# Machine-learning estimates for materials that may not exist (not simulated directly)

monoclinic MgSr₄Zn₁₂ (P2₁, #4) by ML-DFT (r2SCAN) => plasma frequency 3.54 eV